Machine-learning estimates, not calculations

[ML-HSE06] beta-Si3N4 (P63/m), C_N-Ca_Si complex: binding energy (attraction positive) for C_N(0) + Ca_Si(0) → C_N–Ca_Si(0) = 1.59 eV
[ML-estimated hybrid DFT (HSE06)] wurtzite GaN (P63mc), O on N's site next to interstitial vanadium (V, which isn't a vacancy) (remark: shallow levels aren't counted): transition level above valence band (+4/+3) = 0.59 eV
[estimated HSE06] Si2N2O (Cmc21), interstitial O atom directly beside a single K interstitial: complex binding energy for total charge -1 = 2.39 eV
[ML-estimated r2SCAN] rhombohedral LaAlO3, Y on interstitial sites [+3]: activation energy for migration = 2.12 eV
[ML-predicted HSE06] α-SnO (P4/nmm), single Co interstitial adjacent to a single In atom replacing Sn: binding energy for all-neutral constituents = 1.03 eV
[ML-r2SCAN] TiO2 (P42/mnm), W migration by the interstitial mechanism, rutile, charge +4: kinetic barrier to long-range diffusion = 1.75 eV
[surrogate HSE06] polar orthorhombic HfO2, nearest-neighbor pair of a W_Hf substitution and a Ca_Hf substitution: E_B (neutral) = 5.13 eV
[ML-r2SCAN] Y2O3 (Ia-3), interstitial Na diffusion, bixbyite, charge +1: kinetic barrier to long-range diffusion = 1.43 eV